Formula & Symmetry & Theory & Vibrational free energy (298 K) [meV/atom] \\
\hline
RuYb$_{2}$H$_{6}$ & Fm$\bar{3}$m & ML-DFT (r2SCAN) & 113 \\